Rough figures, taken from calculations and perturbed at random.

In the approximate HSE06 with spin–orbit coupling description of the InAlSb (In content 37.5%)/InGaAs (In content 75%) heterojunction on a (001) GaSb substrate, the conduction-band edge of In0.75Ga0.25As above that of In0.375Al0.625Sb is -1.24 eV.
Within the approximate HSE06 with spin–orbit coupling approximation, the conduction-band edge of Hg0.4375Zn0.5Mg0.0625S0.875Te0.125 above that of Al0.3125Ga0.6875As0.9375Sb0.0625 for the Al0.3125Ga0.6875As0.9375Sb0.0625/Hg0.4375Zn0.5Mg0.0625S0.875Te0.125 heterojunction on a (110) GaAs substrate (remark: this method failed a lab check: barrier for electrons) takes the value -1.06 eV.
The conduction-band edge of Si0.875Ge0.125 above that of Si0.125Ge0.875 obtained with approximate HSE06 with spin–orbit coupling for the SiGe (Ge content 87.5%)/SiGe (Ge content 12.5%) heterojunction on a (001) Si substrate is about -0.19 eV.
With the approximate HSE06 with spin–orbit coupling functional, the conduction-band edge of In0.125Al0.875As above that of InP for the InP/InAlAs (In content 12.5%) heterojunction on a (001) InP substrate works out to about 0.29 eV.
[approximate HSE06 with spin–orbit coupling] The conduction-band edge of Al0.375Ga0.625As0.1875Sb0.8125 above that of In0.8125Ga0.1875As for In0.8125Ga0.1875As/Al0.375Ga0.625As0.1875Sb0.8125 on InAs(110) is 1.23 eV.
With the approximate HSE06 with spin–orbit coupling functional, the conduction-band edge of AlAs0.25Sb0.75 above that of Al0.75Ga0.25Sb for the AlGaSb (Al content 75%)/AlAsSb (Sb content 75%) heterojunction on a (001) GaSb substrate works out to about 0.0 eV.
Within the approximate HSE06 with spin–orbit coupling approximation, the conduction-band edge of AlAs0.4375P0.5Sb0.0625 above that of Ge for the Ge/AlAs0.4375P0.5Sb0.0625 heterojunction on a (110) Ge substrate (remark: this method failed a lab check: barrier for electrons) takes the value -0.36 eV.
For the conduction-band edge of Zn0.0625Cd0.9375Se above that of Zn0.9375Mg0.0625Te for the ZnMgTe (Zn content 93.75%)/ZnCdSe (Zn content 6.25%) heterojunction on a (001) ZnSe0.1875Te0.8125 substrate, the approximate HSE06 with spin–orbit coupling value is -1.5 eV.
